Estimates, from a fitted model

Columns: ML-estimated lattice thermal conductivity [W/mK]; ML-estimated θ_D [K]; ML-estimated highest optical mode frequency [cm-1]; ML-estimated thermal conductivity k [W/(m K)]; ML-estimated melting point T_m [K]
Pd0.47Co1.53P 4.84 404 419 5.1 1400
ZnGe2N3 (Cc, #9) 46.0 579 791 24 1700
Ba1.01Ag0.7Pd0.3Sb 1.57 211 159 1.3 1300
HfSeO 5.9 312 545 4.2 2100
Pt0.98Ir0.02Sb2 6.4 287 202 6.5 1500
Ca0.85Fe3.94Li0.06O12 3.33 403 886 3.7 900
AgScS2 1.40 264 342 1.4 1500
YZn2Sc3Ag4S10 1.09 276 363 0.8 1400
Ce0.819Nd0.091Fe4Sb11.97 1.41 302 258 1.8 1200
DyMo6S8 3.77 338 418 2.2 1700
CoSi0.94Ge0.06 7.5 607 440 5.8 1600
NiS1.86Se0.14 (Pa-3, #205) 8.1 415 461 4.3 1200
Ag2HgMnTe4 0.55 133 191 0.9 890
CdSb6Ru 1.42 221 212 1.5 960
NbAlRh2 7.3 343 299 17 2000
HfNi4As2 2.82 335 287 6.9 1600
Cu0.004Ag0.006Bi2S3 0.99 192 296 0.8 1000
Pr0.9Fe3.97Ru0.03Sb12 1.26 302 255 1.6 1200
BaLi2Te2 2.12 214 311 1.6 1400
NbCo0.95Ni0.05Sn 7.0 388 274 8 1600
CuIn0.76Al0.24Te2 (I-42d) 3.73 200 291 2.6 1100
CsPb 0.316 95.7 115 0.56 760
CoSi0.98Ge0.02 9.1 620 434 7.1 1700
Cu0.01Bi1.97La0.03Te2Se 0.85 164 151 0.80 890